# ML estimates for materials that may not exist (not simulated directly)

[ML-DFT (r2SCAN)] Mg3Zn3FePd16Pt in C2/m: estimated energy gap = 0.00 eV
[ML-TASK] Al2Sn2O7 in Fd-3m: estimated energy gap = 3.52 eV
[ML-r2SCAN+rVV10] RbNaAg2F4 in I222: estimated energy gap = 1.36 eV
[ML-r2SCAN+rVV10] MgSnBiSb in R3m: estimated energy gap = 0.00 eV
[ML-DFT-PBEsol] AgP in Pnma: estimated energy gap = 0.00 eV
[ML-DFT (r2SCAN)] LaCuSe2 in P-421m: estimated energy gap = 1.35 eV
[ML-DFT (r2SCAN)] Ce2Zn3Cu9As4H6Rh4 in P63/mcm: estimated energy gap = 0.00 eV
[ML-DFT-PBEsol] Co2Ga2SnAl in Cmmm: estimated energy gap = 0.00 eV